Properties predicted by machine learning for real and hypothetical materials (not calculations):

trigonal Er2Pd3In [P-3m1, no. 164]
functional: ML-r2SCAN
characteristic Debye temperature Θ: 211 K